Estimated by a model fitted to DFT

Ge on the Ga site paired with a Te_As substitution in zinc-blende GaAs (F-43m) was studied in ML-HSE06, where its binding energy, neutral complex from neutral partners equals -0.1 eV.

The 1NN complex of the N interstitial with the Au-on-Si substitution in silicon was studied in ML-HSE06, where its binding energy of the 0 complex equals 1.46 eV.

The first-neighbour pair formed by Y substituting for Hf and a single P atom replacing O in monoclinic HfO2 (P21/c) was studied in surrogate HSE06, where its binding energy (attraction positive) for P_O(-1) + Y_Hf(-1) → P_O–Y_Hf(-2) equals -0.25 eV.

The first-neighbour pair formed by the La-on-Zr substitution and the S_O substitutional defect in monoclinic ZrO2 (P21/c) was studied in estimated HSE06, where its binding energy (positive if they attract) (La_Zr(-1) + S_O(+4) → La_Zr–S_O(+3)) equals 1.25 eV.

Within ML-estimated HSE06, zinc replacing a silicon atom beside boron in place of one silicon atom in 3C-SiC (F-43m) is found to have a complex binding energy, B_Si(-1) + Zn_Si(-1) → B_Si–Zn_Si(-2) of -0.13 eV.

Within ML-estimated HSE06, the first-neighbour pair formed by a single Al atom replacing Zr and a vacant Hf site in Hf0.5Zr0.5O2 in hafnia's polar orthorhombic form, with Hf and Zr in alternate (001) planes is found to have an energy gain upon Al_Zr(-1) + v_Hf(-2) → Al_Zr–v_Hf(-3) of 0.49 eV.

Within estimated HSE06, Ag on Ge's site next to interstitial H in diamond-cubic Ge is found to have a binding energy (positive if they attract) (Ag_Ge(-1) + H_i(+1) → Ag_Ge–H_i(0)) of 1.06 eV.

One Ca atom in place of a host Ga atom and Se on the N sublattice side by side in wurtzite GaN was studied in ML-predicted HSE06, where its fixed-charge binding energy (q = +1) equals 0.22 eV.

Within surrogate HSE06, the nearest-neighbour configuration of interstitial K and the Cl-on-N substitution in wurtzite AlN is found to have a pair binding energy at total charge +3 of -1 eV.

The Sr_In-F_i complex in bixbyite In2O3 (Ia-3) was studied in surrogate HSE06, where its energy lowering upon pairing, Sr_In(+1) + F_i(0) → Sr_In–F_i(+1) equals 0.91 eV.

Within estimated HSE06, the nearest-neighbour pair of Na at an interstitial site and one Ni atom in place of a host Y atom in cubic Y2O3 (Ia-3) is found to have a complex binding energy for total charge -1 of 1.19 eV.

A complex of B occupying one C site and Cr at an interstitial site at nearest-neighbour separation in cubic diamond (C) was studied in surrogate HSE06, where its pair binding energy (B_C(-1) + Cr_i(+2) → B_C–Cr_i(+1)) equals 2.95 eV.